Learned estimates of DFT results for real and hypothetical materials (not simulated directly):

an ML model of a dielectric-dependent hybrid+SOC run on SrHf0.75Ti0.25O3/SrHfO3 on SrTiO3(001) (remark: this method failed a lab check) finished: hole barrier from the first layer into the second = 0.20 eV
an ML model of a dielectric-dependent hybrid+SOC run on interface of SrTiO3 with PbZrxSn1−xO3 (x = 0.75) on CaZrO3(001) (remark: this method failed a lab check) finished: hole barrier from the first layer into the second = -0.45 eV
an ML model of a dielectric-dependent hybrid+SOC run on interface of BaTiO3 with SrxPb1−xTiO3 (x = 0.5) on LaInO3(001) (remark: this method failed a lab check) finished: hole barrier from the first layer into the second = -0.50 eV
an ML model of a dielectric-dependent hybrid+SOC run on K0.5Na0.5Ta0.75Nb0.25O3/BiAl0.75Ga0.25O3 on NaNbO3(001) (remark: this method failed a lab check) finished: hole barrier from the first layer into the second = -0.92 eV
an ML model of a dielectric-dependent hybrid+SOC run on interface of β-(AlxGa1−x)2O3 (x = 0.75) with β-AlGaO3 on β-Ga2O3(−201) (remark: this method failed a lab check) finished: hole barrier from the first layer into the second = -0.18 eV
an ML model of a dielectric-dependent hybrid+SOC run on K0.5Ag0.5SbO3/SrZrO3 on BiAl0.25Sc0.75O3(001) (remark: this method failed a lab check) finished: hole barrier from the first layer into the second = 0.82 eV
an ML model of a dielectric-dependent hybrid+SOC run on interface of BiScO3 with SrGeO3 on SrTiO3(001) (remark: this method failed a lab check) finished: hole barrier from the first layer into the second = 0.90 eV
an ML model of a dielectric-dependent hybrid+SOC run on interface of CaSnxTi1−xO3 (x = 0.5) with Ca0.5Pb0.5Hf0.5Ti0.5O3 on AgTa0.25Sb0.75O3(001) (remark: this method failed a lab check) finished: hole barrier from the first layer into the second = -1.68 eV